To the reader: each result here is what a machine-learned model estimates the named functional would give, not a calculation or measurement. Some random noise has been added.

Based on surrogate r2SCAN, the best-site segregation energy (interface minus semiconductor interior) for the S_Si substitutional defect at the Co/Si(001) interface (remark: an idealized interface) is estimated at -2.4 eV.
For the trap binding energy (last interstitial only, all species neutral, positive if trapped) of the complex formed when Ta at an interstitial site joins the vacancy-dopant cluster Ga2V in germanium, surrogate HSE06 yields 3.2 eV.
Our surrogate HSE06 estimate of the defect-pair binding energy (all species neutral, positive for attraction) for the 1NN complex of W at a site normally held by Ge with one F atom in place of a host Ge atom in SiGe, ordered as zinc blende (the real alloy is random) is 1.4 eV.
The surrogate r2SCAN value of the solute segregation energy (energy with the dopant at its preferred interface site less that with it in the semiconductor) for the S-on-Ge substitution located at the Ge(001)/amorphous AlLaO3 boundary (remark: an idealized interface; a learned potential made the glass) is -1.7 eV.
Going by surrogate r2SCAN+rVV10, the relaxed work of separation for CaF2(111) (fluorite structure) coated with Nb(110), with S at a coverage of 0.38 ML at the boundary (remark: this method failed a lab check: a work of adhesion's change between two substrates) should be 0.45 J/m2.
With the surrogate HSE06 functional, the complex binding energy (sum of the two neutral formation energies minus that of the neutral pair) for Au at an interstitial site and a single Br atom replacing As on neighbouring sites in zinc-blende AlAs works out to 1.1 eV.
The surrogate HSE06 data give the pair binding energy (energy of the isolated neutral defects minus that of the neutral pair) for one Bi atom in place of a host O atom and an extra Na atom between lattice sites on neighbouring sites in Si2N2O (Cmc21) as 3.4 eV.
For Bi substituting for Ge at the plane of contact between Ca and Ge(001) (remark: an idealized interface), the segregation energy per atom (most stable interface position minus a position inside the semiconductor) expected from surrogate r2SCAN is -1.5 eV.
The surrogate HSE06 cumulative binding energy for a cluster of two Ga and two As substituted next to a vacancy in germanium (remark: all defects neutral) is 3.8 eV.
For the interface segregation energy for the Mo interstitial at the plane of contact between amorphous Sn0.6Zn0.4O1.6 and Si(001) (remark: an idealized interface; a learned potential made the glass), the surrogate r2SCAN value is about 0.24 eV.
Our surrogate r2SCAN estimate of the interface segregation energy (lowest-energy interface site minus semiconductor bulk site) for a single vanadium interstitial at the Si(001) face beneath a layer of amorphous Ta0.9Nb0.1O2.5 (remark: an idealized interface; a learned potential made the glass) is 0.1 eV.
